Within ML-r2SCAN, orthorhombic MoAlCaO₄ [Pmn2₁] is found to have a mean linear thermal expansion at 300 K of 6.5 ppm/K.